Values estimated by a neural network for materials that may not exist (not simulated directly):

Calculations on YPt2As2 (P4/nmm) with ML-r2SCAN meta-GGA yield a bulk modulus K of 137 GPa. With ML-r2SCAN meta-GGA, we obtain for Fe1 Ge2 Th1 (P4/nmm, No. 129) an ωp of 2.8 eV. With ML-r2SCAN+rVV10, we obtain for a (110)-oriented surface of GeSe (germanium monoselenide) (Fm-3m, No. 225) a surface energy σ of 0.4 J/m^2. With ML-r2SCAN meta-GGA, we obtain for Al1 Cu2 Ni1 (P4332, No. 212) an ωp of 4.6 eV. With an ML model of a dielectric-dependent hybrid+SOC, we obtain for the KxNa1−xTaO3 (x = 0.5)/strontium titanate interface (substrate: BiScO3(001)) (remark: this method failed a lab check) a ΔEc (SrTiO3 relative to K0.5Na0.5TaO3) of -0.1 eV. Calculations on Ba2HfS4(001)/barium selenide (100) with ML-r2SCAN+rVV10 (remark: this method failed a lab check) yield a work of separation (WoS) of 0.5 J/m^2. With ML-r2SCAN meta-GGA, we obtain for HfSiMo4O16 (P43212) a bulk modulus K of 44 GPa. Calculations on Nb3 O12 Rb1 Se2 (Pbcm, No. 57) with ML-r2SCAN meta-GGA yield a conduction-band effective mass of 1.6 m0. With an ML model of a dielectric-dependent hybrid+SOC, we obtain for the β-Al0.5In0.25Ga1.25O3/β-(InxGa1−x)2O3 (x = 0.75) interface (substrate: β-Ga2O3(−201)) (remark: this method failed a lab check) a ΔEv (β-Al0.5In0.25Ga1.25O3 relative to β-In1.5Ga0.5O3) of -0.5 eV. Calculations on bilayer CdC4As2H4Cl2 with ML-r2SCAN+rVV10 (remark: this method failed a lab check) yield a reversible work of separation per unit interface area of 0.27 J/m^2. With ML-r2SCAN+rVV10, we obtain for LuCoSe2 (Pmmm) a shear modulus of 35 GPa. With ML-r2SCAN meta-GGA, we obtain for amorphous Y90Hf6Ti4 oxide (remark: a learned potential made the glass) an ε(0) of 19. With ML-r2SCAN with HSE06 band edges, we obtain for InGaP2(110) covered by ScPt3 (remark: this method failed a lab check) a ΦBn of 0.8 eV. With ML-r2SCAN+rVV10 with HSE06 band edges, we obtain for monolayer BiOCl on ZrTe2 (remark: this method failed a lab check) a ΦBn of 0.3 eV. With ML-r2SCAN meta-GGA, we obtain for InGaAs2(001) covered by Ru2Si an interface energy of 1.1 J/m^2. Calculations on Ga1 Mn1 O6 Ta1 (P42nm, No. 102) with ML-HSE06 hybrid DFT yield an estimated bandgap energy of 2.7 eV. With ML-r2SCAN meta-GGA, we obtain for the Au1 Ba2 Pd1 (110) surface (Pmmn, No. 59) a workfunction of 2.3 eV. Calculations on SiGe(110) covered by Rh3Se8 with ML-r2SCAN with HSE06 band edges (remark: this method failed a lab check) yield a ΦBn of 0.6 eV. Calculations on Cu3(BO3)2 (P-1) with ML-r2SCAN+U yield an estimated bandgap energy of 1.9 eV. With ML-r2SCAN meta-GGA, we obtain for Al4Zn3CuNi2Au6 (R-3m) an ωp of 6.9 eV. With ML-r2SCAN+U, we obtain for Br10 O1 Rb3 Re2 (I4/mmm, No. 139) a ΔHf of -1.2 eV per atom. Calculations on amorphous Al0.27Hf0.27Zn0.26Sn0.2O1.605 with ML-r2SCAN+rVV10 (remark: a learned potential made the glass) yield an E_form of -2.7 eV per atom. With ML-r2SCAN meta-GGA, we obtain for the Au4 N3 Pt2 V9 (110) surface (Cmc21, No. 36) a surface energy σ of 1.8 J/m^2. Calculations on crystalline HfTaC2 on amorphous HfSiO4 with 4.5 O/nm² between them with ML-r2SCAN meta-GGA (remark: a learned potential made the glass; this method failed a lab check) yield a metal gate effective work function of 4.0 eV. Calculations on the Al0.8Ca0.2O1.4/4H-SiC heterojunction with ML-r2SCAN with hybrid band edges (remark: a learned potential made the glass; this method failed a lab check) yield a conduction-band offset ΔEc (Al0.8Ca0.2O1.4 relative to 4H-SiC) of 0.9 eV. With ML-r2SCAN with hybrid band edges, we obtain for amorphous Ca0.7B0.3O1.85 on monolayer WS2 (remark: a learned potential made the glass; this method failed a lab check) a conduction-band offset ΔEc (Ca0.7B0.3O1.85 relative to WS2) of 3.1 eV. With ML-r2SCAN+rVV10, we obtain for Bi2 Se4 Sn1 (R-3m, No. 166) (remark: without LO-TO splitting) a highest Γ-point phonon frequency of 176 cm⁻¹. Calculations on B24 Hg1 Ti11 (R-3m, No. 166) with ML-r2SCAN meta-GGA yield an estimated bandgap energy of 0.0 eV. With ML-r2SCAN+rVV10, we obtain for a neutral As vacancy in As4 Sr5 (Cmce, No. 64) (As-rich) a formation energy of 2.5 eV. Calculations on N on O's site in Ba2SiO4 (Pnma) with ML-r2SCAN with HSE06 band edges (remark: further charges may be stable) yield a (1-/0) level relative to the valence band maximum of 2.7 eV. Calculations on amorphous Ge6Se23Si30Te41 with ML-r2SCAN+rVV10 (remark: a learned potential made the glass) yield a density (d) of 4.1 g/cc. With ML-r2SCAN meta-GGA, we obtain for Bi1 Na2 Np1 O6 (P21/c, No. 14) an estimated bandgap energy of 0.8 eV.